Machine-learning estimates, not calculations

1. wurtzite GaN, S in place of one N atom beside a F_N substitution: surrogate HSE06 binding energy, neutral complex from neutral partners 0.69 eV